Output of a DFT surrogate for materials that may not exist (not first-principles results)

Calculations on FeHfO3 in R-3 with ML-r²SCAN yield an incompressibility of 172 GPa.
Calculations on Ni4Mn2Cu in #227 with ML-r²SCAN+rVV10 yield an incompressibility of 180 GPa.